Approximate values from a learned model.

MgTa2NiN2O4 [P4/mmm] / ML-DFT-r2SCAN (remark: without LO-TO splitting) / maximum zone-center phonon frequency (no LO-TO splitting) 859 cm-1
Ru3Pt3Sn2 [R32] / ML-DFT-r2SCAN / estimated bandgap 0.00 eV
Sc6WO12 [R-3], at 300 K / ML-DFT-r2SCAN / phonon thermal conductivity of the isotopically pure crystal 5.6 W/m·K
R-3m Ca2AsI(10-14) on P42/mnm TiO2(100) / ML-r²SCAN+rVV10 with HSE06 band edges / valence band discontinuity ΔEv (positive if higher in Ca2AsI) 2.76 eV
Ca3Zn4In3Pd8 [P4/mmm] / ML-DFT-r2SCAN / estimated bandgap 0.00 eV
amorphous Si39Nb35H26 at 2.085 g/cm³ / ML-DFT-r2SCAN (remark: a learned potential made the glass) / zero-frequency dielectric constant 16.2
Mg2GeO4 [Pnma], Mg and Ge on each other's sites, charge: 0 / ML-r²SCAN+U / formation energy of a close antisite pair 3.23 eV
Ta2Co on diamond(110) / ML-DFT-r2SCAN / specific interfacial energy 3.53 J/m2
trigonal BaSrTc8O8 [P3m1, #156], (10-10)-oriented surface / ML-DFT-PBEsol / E_surf 1.32 J/m2
Al0.625Ga0.375As0.6875P0.3125/In0.1875Al0.3125Ga0.5P on In0.125Al0.875As(001) / ML-HSE06 + SOC (remark: this method failed a lab check) / valence band discontinuity ΔEv (positive if higher in Al0.625Ga0.375As0.6875P0.3125) 0.09 eV
hexagonal Zn2CuAlO4 [P-6m2, #187] / ML-DFT-r2SCAN / estimated bandgap 1.01 eV
interface between amorphous Al0.7Lu0.3O1.5 and GaN / ML-r²SCAN with hybrid band edges (remark: a learned potential made the glass; this method failed a lab check) / CBO (barrier for electrons) 2.17 eV
cubic Hf2Mg2Zn2Ir2O13 [F-43m, #216] / ML-DFT-r2SCAN / estimated bandgap 0.00 eV
FeSe2(010) [Pnnm] on top of LiNbO2(0001) [P6_3/mmc] / ML-r²SCAN+rVV10 with HSE06 band edges / valence band discontinuity ΔEv (positive if higher in FeSe2) -0.81 eV
monoclinic Hg2S2O7 [C2, #5], fluorine substituting for oxygen / ML-DFT-HSE06 (remark: further charges may be stable) / ε(1+/0) − Ev 2.60 eV
orthorhombic NdScTe3 [Pnma, #62], (013)-oriented surface / ML-r²SCAN+rVV10 (remark: 4f levels left out) / ionization energy 5.14 eV